{"formula": "Hf3Al/amorphous ZrO2", "xc": "ML-DFT (r2SCAN)", "remark": "a learned potential made the glass", "work per unit area to separate the interface without relaxation [J/m2]": 4.01}
{"formula": "PdW/amorphous Al2O3", "xc": "ML-DFT (r2SCAN)", "remark": "a learned potential made the glass", "work per unit area to separate the interface without relaxation [J/m2]": 1.24}
{"formula": "largely disordered W3Pt/amorphous HfSiO4, interfacial oxygen 2 nm⁻²", "xc": "ML-DFT (r2SCAN)", "remark": "a learned potential made the glass", "work per unit area to separate the interface without relaxation [J/m2]": 1.75}
{"formula": "Sr3W on amorphous Al2O3", "xc": "ML-DFT (r2SCAN)", "remark": "a learned potential made the glass", "work per unit area to separate the interface without relaxation [J/m2]": 2.55}
{"formula": "largely disordered HfPt/amorphous ZrO2, interfacial oxygen 4.5 nm⁻²", "xc": "ML-DFT (r2SCAN)", "remark": "a learned potential made the glass", "work per unit area to separate the interface without relaxation [J/m2]": 4.56}
{"formula": "crystalline TaW/amorphous ZrO2", "xc": "ML-DFT (r2SCAN)", "remark": "a learned potential made the glass", "work per unit area to separate the interface without relaxation [J/m2]": 3.58}
{"formula": "Sn3Zn/amorphous Al2O3", "xc": "ML-DFT (r2SCAN)", "remark": "a learned potential made the glass", "work per unit area to separate the interface without relaxation [J/m2]": 0.49}
{"formula": "TaW/amorphous Al2O3, interfacial oxygen 7 nm⁻²", "xc": "ML-DFT (r2SCAN)", "remark": "a learned potential made the glass", "work per unit area to separate the interface without relaxation [J/m2]": 1.99}
{"formula": "Ti3Pt/amorphous HfO2", "xc": "ML-DFT (r2SCAN)", "remark": "a learned potential made the glass", "work per unit area to separate the interface without relaxation [J/m2]": 3.73}
{"formula": "V3Ca/amorphous SiO2", "xc": "ML-DFT (r2SCAN)", "remark": "a learned potential made the glass", "work per unit area to separate the interface without relaxation [J/m2]": 2.43}
{"formula": "crystalline FeTiN2/amorphous ZrO2, interfacial oxygen 2 nm⁻²", "xc": "ML-DFT (r2SCAN)", "remark": "a learned potential made the glass", "work per unit area to separate the interface without relaxation [J/m2]": 3.44}
{"formula": "Zr3Mn on amorphous Al2O3", "xc": "ML-DFT (r2SCAN)", "remark": "a learned potential made the glass", "work per unit area to separate the interface without relaxation [J/m2]": 3.48}